Rough figures, taken from calculations and perturbed at random

Q: What does approximate r2SCAN give for Y on the Ga site paired with a Ga vacancy with charge -3 in GaSb (F-43m) (zinc-blende) (remark: The lowest form's or the saddle's largest moves, in the smaller cell and then in HSE06, add up to over 0.8 Å, so HSE06's value is less sure)?
A: The migration barrier (in all three dimensions) is 1.84 eV.